## Ta₂Ru₅SiB₂ (P4/mbm, no. 127)
ML-r²SCAN results
plasma frequency ωp: 2.92 eV

## SiC (F-43m), B on Si's site
an ML model of the study of a defect (r2SCAN, against HSE06's band edges, with one trapped carrier's self-interaction removed) results
remark: further charges may be stable
defect formation energy (DFE) with EF at the center of the band gap, under defect-favoring growth conditions: 1.89 eV

## Ti₃Se₃Te(101̄1) (P6₃/m, no. 176)
ML-r²SCAN results
surface energy σ: 0.61 J/m2

## OHf₂Zr₂ (Cmcm, no. 63)
ML-r²SCAN results
ΔHf: -1.18 eV atom⁻¹

## ZrNbN₂ (C222, no. 21)
ML-r2SCAN, quasi-harmonic to first order results
average linear CTE at 300 K (r2SCAN): 5.8 ×10⁻⁶ K⁻¹

## a-Te₄₁Se₃₂Zr₂₇
ML-r²SCAN results
remark: a learned potential made the glass
zero-frequency dielectric constant: 22.5

## Na3Mn5C11N13 (R-3)
ML-r²SCAN results
remark: without LO-TO splitting
highest-frequency Γ mode without LO–TO splitting: 2240 cm-1

## BN (110) (zinc blende type) covered by Ir (001)
ML-r2SCAN+rVV10 with HSE06 band edges results
barrier height ΦBn: 3.45 eV

## Fm-3m Ca(111) on R32 Ga7Te10(01-12)
ML-r2SCAN+rVV10 with HSE06 band edges results
remark: this method failed a lab check
barrier height ΦBn: 0.57 eV

## ZnGe(210) (P2₁3, no. 198)
ML-r²SCAN results
work function φ: 4.42 eV

## Ni₈Rh₆Zn (P1̄, no. 2)
ML-r²SCAN results
estimated energy gap: 0.00 eV

## a-Al₂O₃-SiO₂ (40.8 mol% Al₂O₃, balance SiO₂)
ML-r²SCAN results
remark: a learned potential made the glass
estimated band gap Eg including band-tail states: 4.48 eV

## Mg₂MnGeS₄ (Pna2₁, no. 33)
ML-r²SCAN results
effective mass of holes: 1.76 m₀

## amorphous Al87Y13 oxide
ML-r2SCAN with HSE06's shift results
remark: a learned potential made the glass; this method failed a lab check
estimated Tauc optical gap: 5.80 eV

## RbNdO2 (I-42d)
ML-r²SCAN results
remark: 4f levels left out
estimated energy gap: 3.36 eV

## Ca2MgP2 (Cmc21), interstitial Ca, in the growth that favours it most
ML-r2SCAN+rVV10 with HSE06 band edges results
remark: further charges may be stable
formation energy for EF in the middle of the band gap: 0.75 eV

## LaPSe(100) (Pnma, no. 62), from the bulk band edges
ML-HSE06 results
valence band maximum below the vacuum level: 3.85 eV

## Ag₂MnSnTe₄ (I4̄2m, no. 121)
ML-r2SCAN+rVV10 results
effective mass of holes: 0.69 m₀

## hexagonal NiAs (101̄1) contact to orthorhombic Bi₂SiO₅ (110)
ML-r2SCAN+rVV10 with HSE06 band edges results
remark: this method failed a lab check
barrier height ΦBn: 1.30 eV

## LaGaOSe₂ (Pca2₁, no. 29), 300 K
ML-r²SCAN results
κ_lat without phonon-isotope scattering: 4.0 W/(m K)

## Sc2GeO5 (Pnnm), (110) surface, from the bulk band edges
ML-HSE06 results
valence band maximum below the vacuum level: 9.13 eV

## a-S₆₆Ga₁₉As₁₅
ML-r2SCAN+D3 results
remark: a learned potential made the glass
formation energy per atom: -0.30 eV atom⁻¹

## orthorhombic HfSi (001) contact to rhombohedral KErTe₂ (0001)
ML-r2SCAN+rVV10 with HSE06 band edges results
remark: this method failed a lab check; 4f levels left out
barrier height ΦBn: 1.85 eV

## BaSi₄O₉ (P321, no. 150), Cl on the O site, in the growth regime where the defect forms most readily
ML-r2SCAN with HSE06 band edges results
remark: further charges may be stable
formation energy for EF in the middle of the band gap: 2.16 eV